Approximate values from a learned model for real and hypothetical materials

Hg in Al at 750 K / ML-DFT (r2SCAN) / GB segregation free energy: -0.42 eV
As in Pt at 800 K / ML-DFT (r2SCAN) / GB segregation free energy: -0.67 eV
V in Al at 600 K / ML-DFT (r2SCAN) / GB segregation free energy: -0.22 eV
Au alloyed with Na (T = 550 K) / ML-DFT (r2SCAN) / GB segregation free energy: -0.24 eV
Ir alloyed with Ru (T = 700 K) / ML-DFT (r2SCAN) / GB segregation free energy: -0.07 eV
Ir alloyed with C (T = 450 K) / ML-DFT (r2SCAN) / GB segregation free energy: -1.24 eV
Ni alloyed with Sr (T = 600 K) / ML-DFT (r2SCAN) / GB segregation free energy: -2.19 eV
Ta alloyed with S (T = 400 K) / ML-DFT (r2SCAN) / GB segregation free energy: -2.29 eV
Au alloyed with N (T = 750 K) / ML-DFT (r2SCAN) / GB segregation free energy: -0.31 eV
Al alloyed with Se (T = 800 K) / ML-DFT (r2SCAN) / GB segregation free energy: -0.87 eV
Ni alloyed with Bi (T = 850 K) / ML-DFT (r2SCAN) / GB segregation free energy: -1.14 eV
Ni alloyed with Mo (T = 550 K) / ML-DFT (r2SCAN) / GB segregation free energy: -0.28 eV